Approximate values from a learned model for possibly hypothetical materials (not simulated directly):

[ML-HSE] Ca2MnVO4 (P2/m): high-frequency dielectric constant ε∞ = 4.16
[ML-r²SCAN] Cs₂Rb₃AtO₆ (C2/m): optical dielectric constant calculated with r2SCAN = 3.23
[ML-r²SCAN] La₃Dy₂GeIrSO₁₁ (Pbcm): high-frequency dielectric constant ε∞ = 5.01
[ML-HSE] Sr3CaBa4O8 (Pmmm): high-frequency dielectric constant ε∞ = 3.52
[ML-r2SCAN+U and HSE06] ordered K₀.₈₇₅Rb₀.₁₂₅VF₃ (P2₁2₁2): high-frequency dielectric constant ε∞ = 2.27
[ML-HSE] IrVF₆ (C2/m): high-frequency dielectric constant ε∞ = 3.17
[ML-r2SCAN+U and HSE06] CaV₃ZnCl₉F (P1): high-frequency dielectric constant ε∞ = 2.97
[ML-r2SCAN+U and HSE06] CoHfF6 (R-3): high-frequency dielectric constant ε∞ = 2.14
[ML-r²SCAN] ZnMo₂O₇ (P1̄): optical dielectric constant calculated with r2SCAN = 4.13
[ML-r2SCANh] Li₃PW₂O₁₀ (I4̄2d): high-frequency dielectric constant ε∞ = 3.13
[ML-r2SCAN+U] Ni₂MnGeO₆ (P1): high-frequency dielectric constant ε∞ = 6.28
[ML-r2SCANh] K2Na2CeO4 (P321): high-frequency dielectric constant ε∞ = 3.06
[ML-r2SCAN and HSE06] CsBiW₂O₈ (C2/c): high-frequency dielectric constant ε∞ = 4.45
[ML-r²SCAN] Sr2Bi2CoTi3O12 (Cm): high-frequency dielectric constant ε∞ = 5.78
[ML-r²SCAN] La₃Tm₃Zn₆N₁₀ (P1̄): high-frequency dielectric constant ε∞ = 7.90
[ML-r2SCANh] Cs6TlGaSb4 (P-1): high-frequency dielectric constant ε∞ = 5.91
[ML-r²SCAN] Tl₃NpF₇ (Cm): high-frequency dielectric constant ε∞ = 3.13
[ML-r²SCAN] LiInPb₂O₆ (C2/c): high-frequency dielectric constant ε∞ = 5.14
[ML-HSE] Mn3Zn2FeO9 (Cm): high-frequency dielectric constant ε∞ = 5.69
[ML-PBE0] scheelite-type NaReO₄: high-frequency dielectric constant ε∞ = 2.70
[ML-r²SCAN] Ca₆V₃MoN₁₁ (Cmmm): high-frequency dielectric constant ε∞ = 6.98
[ML-r²SCAN] Y₆SeO₁₂ (R3̄): high-frequency dielectric constant ε∞ = 4.04
[ML-r²SCAN] Ga₂SeO₆ (P4₂/mnm): optical dielectric constant calculated with r2SCAN = 4.45
[ML-HSE] ordered Si₀.₃₇₅Sn₀.₂₅Ge₀.₃₇₅Se (C2/c): high-frequency dielectric constant ε∞ = 10.2